Machine-learning estimates, not calculations

| Formula | Symmetry | Case | Theory | Remark | Result |
|---|---|---|---|---|---|
| AlN | P63mc, No. 186 | diffusion of interstitial Mn, wurtzite, charge state 0 | estimated DFT-r2SCAN | - | migration barrier 1.19 eV |
| hexagonal La2O3 | - | O interstitial adjacent to a C-on-La substitution | surrogate DFT-HSE06 | - | complex binding energy for C_La[+2] + O_i[+2] -> (C_La-O_i)[+4] (positive means attraction) 0.06 eV |
| Au | Fm-3m | C migration by the vacancy mechanism, fcc, on Au's site, paired with a vacancy of Au | ML-estimated DFT-r2SCAN | - | migration barrier 0.45 eV |
| monoclinic Ga2O3 | - | Ta-on-Ga substitution adjacent to a Ca-on-Ga substitution | ML-DFT-HSE06 | shallow levels aren't counted | trap level Et − Ev (+1/0) 3.81 eV |
| GaP | F-43m, No. 216 | diffusion of interstitial Ba, zinc-blende, charge state +2 | ML-DFT-r2SCAN | - | migration barrier 1.36 eV |
| ZrO2 | P42/nmc | Al migration by the interstitial mechanism, tetragonal, charge +3 | surrogate DFT-r2SCAN | - | migration barrier 1.92 eV |
| CuAu-I ordered InGaAs2 | P-4m2 | Br on As's site next to interstitial N, an ordered alloy | ML-estimated DFT-HSE06 | - | complex binding energy for Br_As[+2] + N_i[-1] -> (Br_As-N_i)[+1] (positive means attraction) 1.1 eV |
| m-HfO2 | - | Cu interstitial adjacent to an O vacancy | ML-predicted DFT-HSE06 | shallow levels aren't counted | trap level Et − Ev (-1/-2) 5.39 eV |
| Y2O3 | Ia-3, No. 206 | diffusion of Y-site Cu via Y vacancies, bixbyite, charge state -5 | surrogate DFT-r2SCAN | - | migration barrier 2.14 eV |
| zinc-blende SiGe | - | Ni interstitial adjacent to a S-on-Ge substitution, ordered alloy structure | estimated DFT-HSE06 | - | complex binding energy for S_Ge[0] + Ni_i[0] -> (S_Ge-Ni_i)[0] (positive means attraction) 0.56 eV |
| diamond cubic Si | - | Cr interstitial adjacent to a substitutional Cd dopant | surrogate DFT-HSE06 | shallow levels aren't counted | trap depth Ec − Et (+1/0) 0.76 eV |
| wurtzite GaN | - | Ga interstitial adjacent to a Cu interstitial | ML-predicted DFT-HSE06 | - | complex binding energy for Cu_i[+1] + Ga_i[+1] -> (Cu_i-Ga_i)[+2] (positive means attraction) 0.75 eV |
| rhombohedral LaAlO3 | R-3c | Hf on La's site next to Sr on La's site | surrogate DFT-HSE06 | shallow levels aren't counted | trap level Et − Ev (+1/0) 0.21 eV |
| beta-Si3N4 | P63/m | Br on N's site next to P on N's site | ML-DFT-HSE06 | - | complex binding energy for neutral defects (positive means attraction) 0.37 eV |
| 2H-WS2 | P63/mmc | Mo on W's site next to Se on S's site | surrogate DFT-HSE06 | - | complex binding energy for Mo_W[0] + Se_S[0] -> (Mo_W-Se_S)[0] (positive means attraction) -0.1 eV |
| rutile GeO2 | P42/mnm | Sb on Ge's site next to interstitial Na | ML-predicted DFT-HSE06 | - | complex binding energy for Sb_Ge[+1] + Na_i[+1] + 2 e⁻ -> (Sb_Ge-Na_i)[0] (positive means attraction) -0.16 eV |